Surrogate-model predictions

ML-predicted r²SCAN+rVV10 run on rhombohedral Ga2O3(10-11) on antiperovskite Sr3BiN(110) finished: work of separation per unit area = 1.57 J/m^2
ML-predicted r²SCAN+rVV10 run on hexagonal TaSi2(10-11) on tetragonal Y2BiO2(101) finished: work of separation per unit area = 1.55 J/m^2
ML-predicted r²SCAN+rVV10 run on tetragonal YSi2(001) on cubic AlAs(110) (remark: this method failed a lab check: work of separation) finished: work of separation per unit area = 0.96 J/m^2
ML-predicted r²SCAN+rVV10 run on hexagonal Tm(10-10) on hexagonal MgB2(10-11) finished: work of separation per unit area = 2.87 J/m^2
ML-predicted r²SCAN+rVV10 run on trigonal ZrTe2(0001) on tetragonal Hf3Te2(001) finished: work of separation per unit area = 0.33 J/m^2
ML-predicted r²SCAN+rVV10 run on Be(0001) on top of BaWO4(001) (scheelite structure) (remark: this method failed a lab check: a work of adhesion's change between two substrates) finished: interface separation energy = 0.52 J/m^2
ML-predicted r²SCAN+rVV10 run on CsCl-type TmTl(111) on tetragonal Sn(101) finished: work of separation per unit area = 1.93 J/m^2
ML-predicted r²SCAN+rVV10 run on cubic V3Sn(111) on tetragonal Sn(110) finished: work of separation per unit area = 2.78 J/m^2
ML-predicted r²SCAN+rVV10 run on B1 KI(100) on orthorhombic Sr2Ge(100) finished: work of separation per unit area = 0.44 J/m^2
ML-predicted r²SCAN+rVV10 run on orthorhombic Nb2B3(010) on tetragonal CaO2(001) (remark: this method failed a lab check: work of separation) finished: work of separation per unit area = 6.51 J/m^2
ML-predicted r²SCAN+rVV10 run on monoclinic BaTi2O5(10-1) on cubic NaCl(110) finished: work of separation per unit area = 0.85 J/m^2
ML-predicted r²SCAN+rVV10 run on P63/mmc Tm(10-10) on Pm-3m NdHg(111) finished: work of separation per unit area = 2.19 J/m^2